{"formula": "CaMgPtO4", "sg": "Pnma", "case": "Ca and Mg on each other's sites, charge: 0", "xc": "ML-r²SCAN", "energy to exchange two nearby atoms [eV]": 1.01}
{"formula": "Ta2TcIr2W", "sg": "R-3m", "xc": "ML-r²SCAN", "energy of formation [eV/atom]": -0.41}
{"formula": "RbSbOF4", "sg": "P21/m", "xc": "ML-r2SCAN+rVV10", "predicted band gap [eV]": 4.15}
{"formula": "Sc2PdIn", "sg": "I4/mmm", "xc": "ML-PBEsol", "energy of formation [eV/atom]": -0.65}